GdCa2O4At [P4/mmm]; ML-hybrid DFT (HSE06); estimated band gap: 2.4 eV
orthorhombic Be7GeN6 [C222], temperature: 300; ML-DFT (r2SCAN); mean lattice thermal conductivity with one isotope of each element at 300 K by the Boltzmann equation in r2SCAN: 34 W/(m K)
orthorhombic BaCaIn2Cl2O4 [Amm2], In(Ba); ML-r²SCAN with HSE06 band edges (remark: further charges may be stable); transition level above valence band (0/-1): 2.7 eV
cubic ScHfMo4(110) surface [F-43m]; ML-DFT (r2SCAN); surface energy: 2.7 J/m²